Estimated by a model fitted to DFT

MoO2 (010) (P2_1/c) on top of GaS (0001) (P6_3/mmc) by ML-estimated r2SCAN+rVV10 (remark: this method failed a lab check: work of separation) => work of separation W_sep 0.22 J m⁻²
Pd2Si (0001) (P-62m) on top of MnPt (101) (P4/mmm) by ML-estimated r2SCAN+rVV10 => work of separation W_sep 3.05 J m⁻²
SrHg (110) (Pm-3m) on top of CaSnO3 (100) (Pnma) by ML-estimated r2SCAN+rVV10 (remark: this method failed a lab check: work of separation) => work of separation W_sep 2.02 J m⁻²
YGe3 (001) (Cmcm) on top of SrBiO3 (011) (P2_1/c) by ML-estimated r2SCAN+rVV10 (remark: this method failed a lab check: work of separation) => work of separation W_sep 2.11 J m⁻²
Fm-3m Co2FeAl(110) on I-42d CdSnP2(110) by ML-estimated r2SCAN+rVV10 (remark: this method failed a lab check: work of separation) => work of separation W_sep 2.53 J m⁻²
NbAu2 (10-11) (P6/mmm) on top of CsICl2 (10-11) (R-3m) by ML-estimated r2SCAN+rVV10 (remark: this method failed a lab check: work of separation) => work of separation W_sep 1.78 J m⁻²
Ni3N (10-11) (P6_322) on top of NiS (10-11) (R3m) by ML-estimated r2SCAN+rVV10 => work of separation W_sep 3.08 J m⁻²
Ru (0001) (P6_3/mmc) on top of Hf2N2S (0001) (P-3m1) by ML-estimated r2SCAN+rVV10 (remark: this method failed a lab check: work of separation) => work of separation W_sep 2.65 J m⁻²